Estimates for ideal, clean interfaces

We ran ML-predicted r²SCAN+rVV10 on Co2FeAl(100) on a Sr3V2O8(0001) substrate (remark: this method failed a lab check: work of separation) and found that its work per unit area to separate the interface into two free surfaces is 0.9 J/m2.